Estimated by a model fitted to DFT

Calculations on Ca on In's site next to Ga on In's site in bixbyite In2O3 with ML-predicted HSE06 yield a binding energy (attraction positive) for Ca_In(+1) + Ga_In(0) → Ca_In–Ga_In(+1) of 0.43 eV.
Calculations on substitutional Al on the Zn sublattice next to Hf on the In site in InGaZnO4 in P2/m (an ordered alloy) with surrogate HSE06 yield a binding energy (positive if they attract) (Al_Zn(+1) + Hf_In(+1) → Al_Zn–Hf_In(+2)) of -0.19 eV.
Calculations on the nearest-neighbour configuration of the P-on-O substitution and substitutional Nb on the Y site in bixbyite Y2O3 with estimated HSE06 yield a charge-conserving binding energy for Nb_Y(+2) + P_O(+5) → Nb_Y–P_O(+7) of -1.51 eV.
With ML-HSE06, we obtain for the Cl_C-C_i pair in 3C-SiC an energy gain upon Cl_C(+1) + C_i(0) → Cl_C–C_i(+1) of 3.98 eV.
Calculations on Lu on Zr's site next to interstitial N in monoclinic ZrO2 with surrogate HSE06 yield a pair binding energy for a Fermi level at the conduction band's bottom of -0.23 eV.
With surrogate HSE06, we obtain for Y on the Hf sublattice with the Na interstitial as its nearest neighbour in polar orthorhombic HfO2 a binding energy for Y_Hf(0) + Na_i(+1) → Y_Hf–Na_i(+1) of 0.11 eV.
With ML-HSE06, we obtain for the Te_O-Zr_Si pair in α-quartz SiO2 a binding energy of the complex formed via Te_O(0) + Zr_Si(0) → Te_O–Zr_Si(0) of 0.49 eV.
Calculations on an O interstitial beside C substituting for O in β-Ga2O3 in C2/m with ML-predicted HSE06 yield a binding energy in the neutral charge state of 2.03 eV.
Calculations on C on O's site next to Hf on Ge's site in quartz-type GeO2 with estimated HSE06 yield a binding energy (attraction positive) for C_O(-1) + Hf_Ge(0) → C_O–Hf_Ge(-1) of 0 eV.
With ML-predicted HSE06, we obtain for the F_O-Zn_Al complex in θ-Al2O3 in C2/m an energy released by the reaction F_O(+1) + Zn_Al(-1) → F_O–Zn_Al(0) of 1.07 eV.
With ML-HSE06, we obtain for the Al_Si-W_Hf pair in hafnon, HfSiO4 a complex binding energy for total charge -4 of -0.93 eV.
With ML-HSE06, we obtain for a vacancy of In next to interstitial Fe in zinc-blende InP an energy gain upon v_In(0) + Fe_i(+1) → v_In–Fe_i(+1) of 1.65 eV.
Calculations on a complex of Co in place of one Si atom and a C interstitial in diamond cubic Si in Fd-3m with ML-HSE06 yield an equilibrium binding energy at mid-gap of 1.37 eV.
Calculations on the nearest-neighbour configuration of Sc on the Si sublattice and Na on the Ge sublattice in zinc-blende SiGe in F-43m (an ordered alloy) with ML-HSE06 yield a reaction energy gain for Na_Ge(+1) + Sc_Si(-1) → Na_Ge–Sc_Si(0) of 0.92 eV.
With ML-predicted HSE06, we obtain for the 1NN complex of the Ta_Ga substitutional defect with substitutional Cd on the Ga site in wurtzite GaN a binding energy (positive if they attract) (Cd_Ga(-1) + Ta_Ga(+1) → Cd_Ga–Ta_Ga(0)) of 0.69 eV.
Calculations on an As_N substitution paired with zirconium at an aluminum site in w-AlN with estimated HSE06 yield an association energy for As_N(0) + Zr_Al(+1) → As_N–Zr_Al(+1) of 0.13 eV.
With surrogate HSE06, we obtain for C on As's site next to Lu on Al's site in zinc-blende AlAs in F-43m a binding energy (positive if they attract) (Fermi level at mid-gap) of 0.25 eV.
With ML-predicted HSE06, we obtain for La on the In sublattice in the first coordination shell of an empty In lattice site in CuAu-I ordered InGaAs2 in P-4m2 (an ordered alloy) an energy gain upon La_In(0) + v_In(0) → La_In–v_In(0) of 0.41 eV.
Calculations on tellurium on the oxygen site next to an extra, interstitial cobalt atom in cubic Sc2O3 in Ia-3 with surrogate HSE06 yield a binding energy (positive if they attract) (between neutral defects) of 0.54 eV.
With ML-predicted HSE06, we obtain for a Mn interstitial paired with an O_i interstitial in C in Fd-3m a binding energy for E_F pinned at the conduction band's bottom of 2.68 eV.
With ML-estimated HSE06, we obtain for Sr at a site normally held by Hf with Sb occupying one Hf site as its nearest neighbour in Hf0.5Zr0.5O2 in hafnia's polar orthorhombic form, with Hf and Zr in alternate (001) planes a reaction energy gain for Sb_Hf(-1) + Sr_Hf(-2) → Sb_Hf–Sr_Hf(-3) of -0.11 eV.
With surrogate HSE06, we obtain for the Fe interstitial and P occupying one B site on neighbouring sites in cubic BAs a binding energy (positive if they attract) (Fermi level at the conduction band's bottom) of 0.61 eV.
Calculations on the N_Ge-Ge_i complex in α-Ge with ML-estimated HSE06 yield a binding energy for E_F pinned at the conduction band's bottom of 2.46 eV.
With ML-estimated HSE06, we obtain for C on N's site next to interstitial Mn in orthorhombic Si2N2O a binding energy (Fermi level at mid-gap) of 1.73 eV.
With estimated HSE06, we obtain for the Hf_Mo-Si_Mo pair in bulk 2H-MoS2 an energy gain upon Hf_Mo(-2) + Si_Mo(-1) → Hf_Mo–Si_Mo(-3) of -0.43 eV.
With estimated HSE06, we obtain for an extra Cr atom between lattice sites and an interstitial Cl atom on neighbouring sites in rutile SnO2 in P42/mnm an equilibrium binding energy at the conduction band's bottom of 0.74 eV.
With ML-HSE06, we obtain for C on O's site next to Sc on Ti's site in tetragonal SrTiO3 a binding energy (positive if they attract) (C_O(+4) + Sc_Ti(-1) → C_O–Sc_Ti(+3)) of 0.18 eV.
With surrogate HSE06, we obtain for interstitial iron beside a tantalum atom occupying a tungsten site in 2H-WS2 in P63/mmc a binding energy of the pair in charge state 0 of 0.62 eV.
Calculations on the Mg_Al-Li_i complex in rhombohedral perovskite LaAlO3 with surrogate HSE06 yield a pair binding energy at total charge +1 of 0.19 eV.
Calculations on an extra Cu atom between lattice sites and a single Sn atom replacing Zn side by side in wurtzite ZnO with surrogate HSE06 yield a reaction energy gain for Sn_Zn(+2) + Cu_i(+1) → Sn_Zn–Cu_i(+3) of -0.95 eV.
With ML-predicted HSE06, we obtain for the nearest-neighbour configuration of one Be atom in an interstitial position and C on the O sublattice in rutile TiO2 in P42/mnm an energy lowering upon pairing, C_O(+4) + Be_i(+2) → C_O–Be_i(+6) of 0.01 eV.
Calculations on Ga on Si's site next to W on Si's site in zircon-type ZrSiO4 with ML-predicted HSE06 yield a neutral binding energy of 3.89 eV.